crystal & method & remark & work of separation [J/m²] \\
\hline
R-3m Sr2NI(10-14) on P63mc ZnS(10-10) [4H polytype] & ML-r2SCAN+rVV10 & this method failed a lab check & 0.82 \\
Co2MnSn(100) on AlInAs2(112) [zincblende (110)] & ML-r2SCAN+rVV10 & this method failed a lab check & 2.59 \\
LaLuO3(100) on WN(10-12) & ML-r2SCAN+rVV10 & this method failed a lab check & 2.64 \\
RhTe(10-10) on HfO2(010) (Pbca) & ML-r2SCAN+rVV10 & this method failed a lab check & 0.53 \\
hexagonal La(0001) on InGaAs2(100) [zincblende (110)] & ML-r2SCAN+rVV10 & this method failed a lab check & 2.14 \\
ScB2(0001) on CaCO3(0001) & ML-r2SCAN+rVV10 & this method failed a lab check & 1.78 \\
I-42m Cu2HgGeS4(001) on Cmcm Ta3N5(001) & ML-r2SCAN+rVV10 & this method failed a lab check & 1.14 \\
Co2MnSi(111) on V2O5(001) & ML-r2SCAN+rVV10 & this method failed a lab check & 2.43 \\